Approximate values from a learned model for real and hypothetical materials:

When RbNaDy2O4 in #194 is calculated with ML-DFT-r2SCAN, the B is 90 GPa.

We ran ML-DFT-r2SCAN on Ac4AsS3 in #139 and found that its B is 71 GPa.

When AlCr3Ag21F43 in #8 is calculated with ML-DFT-r2SCAN, the B is 57 GPa.

We ran ML-DFT-r2SCAN on HgGa2Se4 in #6 and found that its B is 32 GPa.

We ran ML-DFT-r2SCAN on Pb2US2(PS4)2 in #2 and found that its B is 21 GPa.

When K2Zr3OF12 in R-3m is calculated with ML-DFT-r2SCAN, the B is 58 GPa.

We ran ML-r2SCAN+rVV10 on CuRhTe4 in #10 and found that its B is 46 GPa.

We ran ML-r2SCAN+rVV10 on Rb2Hg3Br8 in #8 and found that its B is 11 GPa.

When Cd2InNbO6 in #12 is calculated with ML-DFT-r2SCAN, the B is 167 GPa.

When Hf2Rh9Ge in #123 is calculated with ML-DFT-r2SCAN, the B is 241 GPa.

When BaMg2Pd3 in #63 is calculated with ML-DFT-r2SCAN, the B is 60 GPa.

We ran ML-DFT-r2SCAN on NiRh4Si2 in #166 and found that its B is 230 GPa.

We ran ML-DFT-r2SCAN on CoFe4In in #216 and found that its B is 141 GPa.

We ran ML-DFT-r2SCAN on SrCoSb in #64 and found that its B is 48 GPa.

We ran ML-DFT-r2SCAN on Zn4In3Cu8Sn in Pmmn and found that its B is 108 GPa.

When HfTaZn in Fmmm is calculated with ML-DFT-r2SCAN, the B is 145 GPa.

When Mg2MnCuCl5O6 in #29 is calculated with ML-DFT-r2SCAN, the B is 40 GPa.

We ran ML-DFT-r2SCAN on FeY2Ta6 in #69 and found that its B is 130 GPa.

When PrOs4Cu4 in #86 is calculated with ML-DFT-r2SCAN, the B is 196 GPa.

We ran ML-r2SCAN+rVV10 on Os(NH3)4(NO)F3 in #107 and found that its B is 26 GPa.

When AgCoY4S8 in F-43m is calculated with ML-DFT-r2SCAN, the B is 69 GPa.

When Mn4SnSe8 in #166 is calculated with ML-DFT-r2SCAN, the B is 33 GPa.

When Rh3PdZn4 in #139 is calculated with ML-DFT-r2SCAN, the B is 187 GPa.

We ran ML-r2SCAN+rVV10 on Hg2CdTeSe2 in #36 and found that its B is 50 GPa.

We ran ML-DFT-r2SCAN on TmNi3In2 in #64 and found that its B is 117 GPa.

When TlS in #12 is calculated with ML-r2SCAN+rVV10, the B is 24 GPa.

When La5Ni2Pt in I4/mcm is calculated with ML-DFT-r2SCAN, the B is 48 GPa.

We ran ML-DFT-r2SCAN on Ba2BiZnSn2 in P-6m2 and found that its B is 33 GPa.

We ran ML-DFT-r2SCAN on La4Zn2CrPPt11 in #12 and found that its B is 142 GPa.

When TmAu2In in Fm-3m is calculated with ML-DFT-r2SCAN, the B is 109 GPa.

We ran ML-DFT-r2SCAN on SbTe2As3S6 in #6 and found that its B is 16 GPa.

When LaRhPt in #74 is calculated with ML-DFT-r2SCAN, the B is 152 GPa.